| Compound | Space group | Case | Theory | Remark | Result |
|---|---|---|---|---|---|
| Y3Au2/Ge (111) contact | - | - | ML-r2SCAN with HSE06 band edges | this method failed a lab check | p-type SBH 0.28 eV |
| URu6Ge4 | Pm, No. 6 | - | ML-r2SCAN | - | abs((N_↑ − N_↓)/(N_↑ + N_↓)) at E_F 1.1 % |
| Sc2RhPdAl4 | Amm2, No. 38 | - | ML-r2SCAN | - | imaginary part of the interband dielectric function at 5 eV 8.8 |
| Sr3Mn2WO9 | P-3m1 | - | ML-r2SCAN | - | molecular-field ordering temperature 730 K |
| orthorhombic perovskite yttrium cobaltite | - | at 300 K | ML-r2SCAN+U | - | c-axis phonon thermal conductivity k_ph 11.6 W/(m K) |
| Sr3In2N4 | C2/c | (110) surface | ML-r2SCAN+rVV10 | - | scalar surface stress ½ Tr f (positive if tensile) 0.81 N/m |
| ScNbNi2 | P4/mmm | - | ML-r2SCAN | - | imaginary part of the interband dielectric function at 1.25 eV 22.3 |
| AlSbO3 | P6_322, No. 182 | - | ML-r2SCAN | - | splitting between the lowest and second-lowest conduction bands 0.72 eV |
| C6H8Ta2O3 | P-1, No. 2 | - | ML-r2SCAN + spin-orbit coupling | - | valence-band spin splitting 0.00 meV |
| Pb15SnO17 | Pmm2, No. 25 | - | ML-r2SCAN+rVV10 and r2SCAN | - | effective mass of the hole polaron 2.78 m0 |
| Pt2PdZn | Fmmm | - | ML-r2SCAN | - | reflectivity at 450 nm 60.3 % |
| Au7CdIn2 | I4/mmm, No. 139 | - | ML-r2SCAN | - | volume 19.8 Å^3/atom |